Formula	Functional	Remark	φBn [eV]
Sc5Sn3 deposited on Ga2AsSb(001)	ML-r2SCAN with HSE06 band edges	this method failed a lab check	-0.05